# Surrogate-model predictions for known or invented materials (not first-principles results)

In0.3125Al0.6875Sb/GaP on In0.8125Ga0.1875Sb(001) by ML-HSE06 with spin–orbit coupling (remark: this method failed a lab check) => valence band offset of the first layer with respect to the second layer -0.14 eV
Ga0.1875In0.8125As/AlSb0.3125As0.6875 interface, pseudomorphic on GaAs(001) by ML-HSE06 with spin–orbit coupling (remark: this method failed a lab check) => valence band offset of the first layer with respect to the second layer 0.22 eV
In0.125Ga0.875As0.25Sb0.75/Al0.125In0.875As interface, pseudomorphic on InAs(001) by ML-HSE06 with spin–orbit coupling (remark: this method failed a lab check) => valence band offset of the first layer with respect to the second layer 0.56 eV
Ga0.625Al0.375Sb/Ga0.5Al0.5Sb interface, pseudomorphic on InAs(001) by ML-HSE06 with spin–orbit coupling (remark: this method failed a lab check) => valence band offset of the first layer with respect to the second layer 0.06 eV